Machine-learning estimates, not calculations

crystal	system	theory	binding energy (positive if they attract) (between neutral defects) [eV]
cubic Y$_{2}$O$_{3}$	Ga$_{\mathrm{Y}}$-Sr$_{\mathrm{Y}}$ pair	ML-predicted DFT-HSE06	0.77